Machine-learning estimates for known or invented materials

[ML-hybrid DFT (HSE06)] cubic Hf4GaFe3S12 in F-43m, #216: estimated band gap Eg = 0.39 eV
[ML-r2SCAN+rVV10] TiN (100) (Fm-3m) on top of InAs (100) (F-43m) (remark: this method failed a lab check): work of separation (WoS) = 0.94 J/m2
[ML-r2SCAN+rVV10 with HSE06 band edges] Ru (0001) on SrF2 (111): n-type Schottky barrier = 3.51 eV
[ML-DFT (r2SCAN)] trigonal Cu11I2O18 (0001) surface in P-3, #147: specific surface energy = 0.48 J/m2
[ML-r2SCAN+rVV10] Sn (100) on OsO2 (101) (remark: this method failed a lab check): interfacial cleavage energy = 1.47 J/m2
[ML-r2SCAN+rVV10] bilayer FeCl2 (remark: this method failed a lab check): reversible work of separation per unit interface area = 0.207 J/m2
[ML-hybrid DFT (HSE06)] Ga2S3 in R-3m: estimated band gap Eg = 0.74 eV
[ML-DFT (r2SCAN)] triclinic Ba2NpTiSi3O10 in P-1, #2 (remark: without LO-TO splitting): highest-frequency Γ mode without LO–TO splitting = 1007 cm^-1
[ML-DFT (r2SCAN)] rhombohedral Ti2AlTc3C3N in R3m, #160: formation energy = -0.62 eV/atom
[ML-DFT (r2SCAN)] orthorhombic InMgZrN3 (023) surface in Cmcm, #63: valence band maximum below the vacuum level = 4.47 eV
[ML-DFT (r2SCAN)] monoclinic Ba8Ni35Sb24Ir5 in P21/c, #14: estimated band gap Eg = 0.00 eV
[an ML model of a learned potential] (Al2O3)0.702(Ta2O5)0.221(SiO2)0.077 glass: mass density = 4.38 g/cc
[ML-HSE06 with spin–orbit coupling] Cd0.3125Mg0.6875S0.9375Se0.0625/In0.0625Al0.875Ga0.0625As heterostructure grown on In0.375Al0.625As(001) (remark: this method failed a lab check): conduction band offset (second layer relative to the first layer) = 0.17 eV
[ML-hybrid DFT (HSE06)] monoclinic Cs4Rb8Mn3Cl18 in Cc, #9: estimated band gap Eg = 5.13 eV
[ML-RPBE] tetragonal ZrMn4Zn4Ni4 (100) surface in I4/mmm, #139: Ead of O using RPBE = -1.53 eV
[ML-r2SCAN with HSE06 band edges] cubic aluminum nitride (AlN) in F-43m, #216, Si_Al defect, in the growth that favours it most (remark: further charges may be stable): formation energy ΔEf with the Fermi level at the center of the bandgap = -0.98 eV
[ML-r2SCAN+D3] Ge19Si23Sb6S52 glass (remark: a learned potential made the glass): ΔE_form = -0.36 eV/atom
[ML-DFT (r2SCAN)] rhombohedral ordered SrSe0.5S0.5 in R-3m, #166: isotopically pure average lattice thermal conductivity at 300 K (r2SCAN, BTE) = 8.1 W/mK
[ML-DFT (r2SCAN)] amorphous Ti77B14Zr9 (remark: a learned potential made the glass): mass density = 4.80 g/cc
[ML-r2SCAN+rVV10 with HSE06 band edges] monoclinic Mg3Se2S in Cc, #9, Co_Mg defect (remark: further charges may be stable): acceptor level (0/−) above Ev = 3.40 eV
[ML-DFT (r2SCAN)] Yb–InGaP2 (110) interface: specific interfacial energy = -2.62 J/m2
[ML-DFT (r2SCAN)] rhombohedral K3Sc3ZrS8 in R-3m, #166, Zr and Sc on each other's sites, charge: 0: formation energy of a pair of neighbouring anti-site defects = 0.24 eV
[ML-r2SCAN with HSE06 band edges] TaPt3–β-Ga2O3 (100) interface (remark: this method failed a lab check): n-type Schottky barrier = 0.77 eV
[ML-DFT (r2SCAN)] MgAl4SiP6 in C222 (remark: without LO-TO splitting): highest-frequency Γ mode without LO–TO splitting = 485 cm^-1